{"compound": "NbN(100) contact to single-layer SnS2", "method": "ML-r2SCAN+rVV10", "unrelaxed work of adhesion [J/m²]": 2.91}
{"compound": "α-Al", "system": "isolated Sc impurity", "method": "ML-DFT (r2SCAN)", "dissolution energy from the elemental solute [eV]": -1.22}
{"compound": "amorphous Ge49Si13Se38 (at.%)", "method": "ML-r2SCAN+D3", "remark": "a learned potential made the glass", "per-atom formation energy [eV atom⁻¹]": -0.08}
{"compound": "Pr8C8Cl5", "space_group": "P21/c", "system": "(112) surface", "method": "ML-r2SCAN+rVV10", "workfunction [eV]": 2.55}
{"compound": "F-43m SiGe(110) on P6322 SrTa4O11(10-12)", "method": "ML-r2SCAN+rVV10 with HSE06 band edges", "valence-band edge of SiGe above that of SrTa4O11 [eV]": 3.84}
{"compound": "(10-1) SmZrF7 surface", "space_group": "#14", "method": "ML-DFT (r2SCAN)", "remark": "4f levels left out", "VBM depth below vacuum [eV]": 9.66}
{"compound": "AgAu2Pb4", "space_group": "#12", "method": "ML-DFT (r2SCAN)", "heat of formation [eV atom⁻¹]": -0.02}
{"compound": "La2Ag2In", "space_group": "P4/mbm", "method": "ML-DFT (r2SCAN)", "heat of formation [eV atom⁻¹]": -0.44}
{"compound": "(10-1) TaSb3O7 surface", "space_group": "#2", "method": "ML-r2SCAN+rVV10", "surface energy γ [J/m²]": 0.44}
{"compound": "Sn5Se2I6", "space_group": "#12", "method": "ML-PBEsol+U", "static k value": 55.1}
{"compound": "RuAl(110)/AlF3(10−10) interface", "method": "ML-r2SCAN+rVV10", "remark": "this method failed a lab check", "W_sep [J/m²]": 0.30}
{"compound": "amorphous Si0.68Al0.25Y0.07O0.92N0.61", "method": "an ML model of a learned potential", "density [g/cc]": 2.95}
{"compound": "Rh(100) contact to single-layer GaS", "method": "ML-r2SCAN+rVV10 with HSE06 band edges", "remark": "this method failed a lab check", "Φ_Bn [eV]": 1.05}
{"compound": "ScNiSi/BAs(001) stack", "method": "ML-DFT (r2SCAN)", "interfacial energy per unit area (γ_int) [J/m²]": 0.62}
{"compound": "TaC(100) contact to single-layer BiOI", "method": "ML-r2SCAN+rVV10", "unrelaxed work of adhesion [J/m²]": 0.48}
{"compound": "ordered GeTe0.5Se0.5", "space_group": "#6", "system": "interstitial carbon (C_i)", "method": "an ML model of the study of a defect (r2SCAN+rVV10, against HSE06's band edges)", "remark": "further charges may be stable", "mid-gap defect formation energy in the most favourable chemical-potential limit [eV]": 2.65}
{"compound": "non-crystalline silicon calcium oxynitride (Ca/(Si+Ca) = 0.24, N/(N+O) = 0.79)", "method": "ML-r2SCAN+rVV10", "remark": "a learned potential made the glass", "energy of formation ΔE_f [eV atom⁻¹]": -1.58}
{"compound": "Ti2CCl2 contact to single-layer GaTe", "method": "ML-r2SCAN+rVV10 with HSE06 band edges", "remark": "this method failed a lab check", "Φ_Bn [eV]": 1.13}
{"compound": "NiPt2Te2", "space_group": "#15", "method": "ML-r2SCAN+rVV10", "heat of formation [eV atom⁻¹]": -0.20}
{"compound": "Au2SbPo", "space_group": "P-6m2", "method": "ML-r2SCAN+rVV10", "heat of formation [eV atom⁻¹]": 0.03}
{"compound": "amorphous Ga27Sc19Ge18Se36 (at.%)", "method": "ML-hybrid DFT (HSE06)", "remark": "a learned potential made the glass", "predicted band gap excluding tail states [eV]": 2.20}
{"compound": "Ta4ZnSi4", "space_group": "Immm", "system": "(001) surface", "method": "ML-RPBE", "DFT-RPBE OH adsorption energy [eV]": -0.65}
{"compound": "Ca3Ag2Ga7", "space_group": "#166", "method": "ML-DFT (r2SCAN)", "modulus of elasticity in shear [GPa]": 34.8}
{"compound": "Pt", "space_group": "#225", "system": "isolated Al impurity", "method": "ML-DFT (r2SCAN)", "dissolution energy from the elemental solute [eV]": -2.96}